1. scandium zirconium nitride (ScZrN$_{2}$) (space group I4$_{1}$/amd): ML-DFT (r2SCAN) Poisson coefficient 0.203
2. Zr$_{9}$SbTe$_{4}$CO$_{2}$ (space group P$\bar{1}$): ML-DFT (r2SCAN) Poisson coefficient 0.270
3. Sc$_{6}$ClAs$_{2}$ (space group P$\bar{6}$2m): ML-DFT (r2SCAN) Poisson coefficient 0.242
4. CaNiZrGa2 (space group I-4m2): ML-DFT (r2SCAN) Poisson coefficient 0.329
5. MgTiGa4Cu8Ni2 (space group P4/mmm): ML-DFT (r2SCAN) Poisson coefficient 0.359
6. Sr$_{2}$Au$_{2}$Ga intermetallic (space group Cmmm): ML-r2SCAN+rVV10 Poisson coefficient 0.319
7. Hf$_{3}$ZrAl$_{8}$ intermetallic (space group R3m): ML-DFT (r2SCAN) Poisson coefficient 0.171
8. SrIr$_{2}$GaIn intermetallic (space group P4/nmm): ML-DFT (r2SCAN) Poisson coefficient 0.359